# Values estimated by a neural network for possibly hypothetical materials (not calculations)

When La3Ru on amorphous SiO2 is calculated with ML-DFT (r2SCAN) (remark: a learned potential made the glass; this method failed a lab check), the effective work function is 3.04 eV.
When the Ag3Pt/a-Al2O3 interface, with 7 interfacial O atoms per nm² is calculated with ML-DFT (r2SCAN) (remark: a learned potential made the glass; this method failed a lab check), the effective work function is 6.24 eV.
When the crystalline Ti3ZrN4/a-HfO2 interface, with 7 interfacial O atoms per nm² is calculated with ML-DFT (r2SCAN) (remark: a learned potential made the glass; this method failed a lab check), the effective work function is 5.02 eV.
When the crystalline Cr3Al/a-HfO2 interface is calculated with ML-DFT (r2SCAN) (remark: a learned potential made the glass; this method failed a lab check), the effective work function is 3.92 eV.
We ran ML-DFT (r2SCAN) on the Cr3W/a-HfO2 interface (remark: a learned potential made the glass; this method failed a lab check) and found that its effective work function is 3.91 eV.
We ran ML-DFT (r2SCAN) on the crystalline Pt3Hf/a-HfSiO4 interface, with 7 interfacial O atoms per nm² (remark: a learned potential made the glass; this method failed a lab check) and found that its effective work function is 5.72 eV.
We ran ML-DFT (r2SCAN) on the Sr3Ni/a-Al2O3 interface (remark: a learned potential made the glass; this method failed a lab check) and found that its effective work function is 3.24 eV.
When MnNb on amorphous ZrO2 is calculated with ML-DFT (r2SCAN) (remark: a learned potential made the glass; this method failed a lab check), the effective work function is 3.94 eV.
We ran ML-DFT (r2SCAN) on Sb3Os on amorphous ZrO2 with 2 O/nm² between them (remark: a learned potential made the glass; this method failed a lab check) and found that its effective work function is 4.78 eV.
When the In3Ba/a-HfO2 interface is calculated with ML-DFT (r2SCAN) (remark: a learned potential made the glass; this method failed a lab check), the effective work function is 3.34 eV.
We ran ML-DFT (r2SCAN) on the Sn3Zn/a-HfO2 interface (remark: a learned potential made the glass; this method failed a lab check) and found that its effective work function is 4.16 eV.
When the HfIr/a-HfSiO4 interface, with 2 interfacial O atoms per nm² is calculated with ML-DFT (r2SCAN) (remark: a learned potential made the glass; this method failed a lab check), the effective work function is 4.26 eV.